Neural-network predictions for real and hypothetical materials

We ran ML-r²SCAN on Zr7Cr7Ge2 [I-4m2, No. 119] and found that its αV/3 at room temperature is 10.3 ppm/K.
We ran ML-r²SCAN on Bi3Ga5O12 [Pm] and found that its αV/3 at room temperature is 6.8 ppm/K.
We ran ML-r2SCAN+rVV10, quasi-harmonic to first order on SrMg16Al12 [R3m] and found that its mean linear thermal expansion coefficient at room temperature from r2SCAN is 17.9 ppm/K.
We ran ML-r2SCAN, quasi-harmonic to first order on BaCeSn2S6 [Immm] and found that its mean linear thermal expansion coefficient at room temperature from r2SCAN is 14.6 ppm/K.